Machine-learning estimates for possibly hypothetical materials (not simulated directly):

crystal & symmetry & method & result \\
\hline
La3Al5O12 & Ia-3d & ML-DFT-r2SCAN & optical permittivity ε$_{opt}$ 3.60 \\
Al$_2$CrPt(001) surface & P4/mmm & ML-DFT-r2SCAN & surface energy per unit area 1.77 J/m² \\